Predictions of a model fitted to DFT (not first-principles results)

ML-r²SCAN predicts that Rh2AlP2 (space group P21/c) has an absorptive part of the interband relative permittivity at 1 eV of 22.3.
ML-r2SCAN+rVV10 predicts that Y6Cu2AlTe3 (space group C2/m) has an absorptive part of the interband relative permittivity at 1 eV of 21.7.
ML-r²SCAN gives Sr2IrGe (space group Amm2) an absorptive part of the interband relative permittivity at 1 eV of 13.9.
ML-r2SCAN+rVV10 predicts that Sr2GaBi5 (space group I4/mmm) has an absorptive part of the interband relative permittivity at 1 eV of 48.6.
ML-r2SCAN+rVV10 predicts that ORhBi2 (space group Cmmm) has an absorptive part of the interband relative permittivity at 1 eV of 17.9.
ML-r²SCAN gives ScCo2RuC (space group P4/mmm) an absorptive part of the interband relative permittivity at 1 eV of 22.9.
ML-r²SCAN predicts that Y4InGa3GeAu7 (space group C2221) has an absorptive part of the interband relative permittivity at 1 eV of 39.2.
ML-r²SCAN gives Mo2Rh5GeB2 (space group P4/mbm) an absorptive part of the interband relative permittivity at 1 eV of 40.7.
ML-r²SCAN predicts that Ba3Sr2Al5In (space group P-6m2) has an absorptive part of the interband relative permittivity at 1 eV of 27.9.
ML-r²SCAN gives Sc24InNi12Au (space group Amm2) an absorptive part of the interband relative permittivity at 1 eV of 36.6.
ML-r2SCAN+rVV10 predicts that Sn3Te (space group R-3m) has an absorptive part of the interband relative permittivity at 1 eV of 44.3.
ML-r²SCAN predicts that Al2GeAg (space group Imm2) has an absorptive part of the interband relative permittivity at 1 eV of 28.0.
ML-r²SCAN gives InCo4Ni11Sn2Au10 (space group Pmm2) an absorptive part of the interband relative permittivity at 1 eV of 41.1.
ML-r²SCAN predicts that BaHfCa2Ni (space group P4/mmm) has an absorptive part of the interband relative permittivity at 1 eV of 26.3.
ML-r²SCAN predicts that Rh5Al (space group Cmmm) has an absorptive part of the interband relative permittivity at 1 eV of 80.
ML-r²SCAN gives CaCuAlSi2 (space group I-4m2) an absorptive part of the interband relative permittivity at 1 eV of 13.8.
ML-r²SCAN gives BaTiPtIr (space group P4mm) an absorptive part of the interband relative permittivity at 1 eV of 21.7.
ML-r²SCAN gives Sc4Co3 (space group R-3m) an absorptive part of the interband relative permittivity at 1 eV of 33.7.
ML-r²SCAN predicts that TiZn2 (space group Cmcm) has an absorptive part of the interband relative permittivity at 1 eV of 36.0.
ML-r²SCAN predicts that Ti4ZnC2Bi (space group P-6m2) has an absorptive part of the interband relative permittivity at 1 eV of 42.2.
ML-r²SCAN predicts that YPt2Ga2 (space group I4/mmm) has an absorptive part of the interband relative permittivity at 1 eV of 33.1.
ML-r²SCAN predicts that Ru5GaAl6 (space group Immm) has an absorptive part of the interband relative permittivity at 1 eV of 26.7.
ML-r²SCAN predicts that Zr4Sn2CN (space group P-3m1) has an absorptive part of the interband relative permittivity at 1 eV of 26.7.
ML-r2SCAN+rVV10 gives CuZn2BaSe4 (space group I-42m) an absorptive part of the interband relative permittivity at 1 eV of 3.80.